Neural-network predictions (not calculations):

Calculations on a crystalline Ti$_{3}$WN$_{4}$ gate electrode on amorphous HfO$_{2}$ with ML-r²SCAN (remark: a learned potential made the glass; this method failed a lab check) yield an effective workfunction Φ$_{eff}$ of 3.70 eV. Calculations on Ca$_{7}$Ho$_{16}$O$_{32}$Tc (Cm, No. 8) with ML-HSE (remark: 4f levels left out) yield a predicted band gap E$_{g}$ of 2.94 eV. With ML-HSE, we obtain for Fe$_{3}$O$_{7}$V (01-12) (R3m, No. 160) (from the bulk band edges) a VBM depth below vacuum of 8.16 eV. Calculations on BZr$_{2}$ (0001) (R-3m, No. 166) with ML-r²SCAN yield a WF of 4.31 eV. Calculations on the a-SiO$_{2}$/a-HfO$_{2}$ interface with Be–Li oxide interlayer (cation ratio 75:25) with ML-r²SCAN (remark: a learned potential made the glass; this method failed a lab check; the HfO2 is largely crystalline) yield a threshold-voltage change (ΔV$_{TH}$) of -0.226 V. With ML-HSE, we obtain for NaO$_{6}$PPbSn (R3m, No. 160) a predicted band gap E$_{g}$ of 4.41 eV. With ML-r²SCAN, we obtain for rubidium orthosilicate (130) (I-4, No. 82) an E$_{surf}$ of 0.30 J/m². Calculations on KTaO$_{3}$/BiGaO$_{3}$ grown on K$_{0.5}$Ag$_{0.5}$Ta$_{0.75}$Sb$_{0.25}$O$_{3}$(001) with an ML model of a dielectric-dependent hybrid + SOC (remark: this method failed a lab check) yield a valence band offset E$_{v}$(KTaO$_{3}$) − E$_{v}$(BiGaO$_{3}$) of -0.96 eV. With ML-r2SCAN+rVV10, we obtain for As$_{6}$Ba$_{6}$BiIn (Cmce, No. 64) a conduction-band effective mass of 0.96 m0. With ML-r2SCAN with HSE06's shift, we obtain for amorphous Sn28Sb72 (remark: a learned potential made the glass; this method failed a lab check) a predicted optical band gap E$_{g}$ from the Tauc plot of 0.27 eV. With ML-r²SCAN, we obtain for calcium tungstate (P4/nbm, No. 125) an optical dielectric constant of 3.70. With ML-r2SCAN+rVV10, we obtain for GeSiTe glass (atomic ratio Ge:Si:Te = 18:53:29) (remark: a learned potential made the glass) a Young's modulus of 55 GPa.